Surrogate-model predictions

We ran ML-HSE on Sr on Zr's site next to Zr on O's site in monoclinic ZrO2 (P21/c) (remark: shallow levels aren't counted) and found that its transition level above valence band (-2/-3) is 5.04 eV. We ran ML-estimated HSE on the Mnᵢ-P_O associate in wurtzite zinc(II) oxide (P6₃mc, No. 186) (remark: shallow levels aren't counted) and found that its transition level above valence band (+1/0) is 2.24 eV. We ran ML-estimated HSE on the N_O-Ga_Zr associate in zircon-type ZrSiO₄ (remark: shallow levels aren't counted) and found that its transition level above valence band (+1/0) is 1.89 eV. When the Fe_Al-Fe_Al associate in α-aluminium oxide is calculated with ML-estimated HSE (remark: shallow levels aren't counted), the transition level above valence band (-1/-2) is 4.77 eV. When Al on Si's site next to Li on Si's site in α-quartz SiO2 (P3221) is calculated with ML-predicted HSE (remark: shallow levels aren't counted), the transition level above valence band (+2/+1) is 0.01 eV. When the P_La-Cu_La associate in rhombohedral lanthanum aluminum oxide is calculated with ML-HSE (remark: shallow levels aren't counted), the transition level above valence band (0/-2) is 3.4 eV. When a vanadium interstitial defect adjacent to a Zn atom occupying a Mo lattice site in molybdenite (molybdenum(IV) sulfide) (P6₃/mmc, No. 194) is calculated with ML-predicted HSE (remark: shallow levels aren't counted), the transition level above valence band (+1/0) is 0.11 eV. When the C_O-Al_Sn associate in rutile stannic oxide is calculated with ML-estimated HSE (remark: shallow levels aren't counted), the transition level above valence band (+3/+1) is 2.03 eV. When the Cuᵢ-Ti_Hf associate in monoclinic hafnium dioxide is calculated with ML-predicted HSE (remark: shallow levels aren't counted), the transition level above valence band (-1/-2) is 5.28 eV. When the Si_N-Nb_B associate in h-boron nitride is calculated with surrogate HSE (remark: shallow levels aren't counted), the transition level above valence band (+2/+1) is 0.75 eV. We ran estimated HSE on the Oᵢ-Y_Zr associate in HZO (Pc, No. 7) (ordered alloy phase) (remark: shallow levels aren't counted) and found that its transition level above valence band (-1/-3) is 2.4 eV. When the Cl_C-Al_C associate in 4H-silicon carbide (P6₃mc, No. 186) is calculated with ML-predicted HSE (remark: shallow levels aren't counted), the transition level above valence band (+3/+2) is 0.18 eV. When the Niᵢ-Mg_Ge associate in rutile germanium oxide (P4₂/mnm, No. 136) is calculated with ML-predicted HSE (remark: shallow levels aren't counted), the transition level above valence band (+2/+1) is 0.11 eV. We ran ML-estimated HSE on the P_O-B_Hf associate in hafnium orthosilicate (I4₁/amd, No. 141) (remark: shallow levels aren't counted) and found that its transition level above valence band (-1/-2) is 3.68 eV. We ran surrogate HSE on Na on Al's site next to interstitial C in zinc-blende AlAs (F-43m) (remark: shallow levels aren't counted) and found that its transition level above valence band (+1/0) is 0.19 eV. We ran ML-estimated HSE on the Ti_Ga-Cl_N associate in wurtzite gallium(III) nitride (remark: shallow levels aren't counted) and found that its transition level above valence band (+3/+2) is 1.48 eV.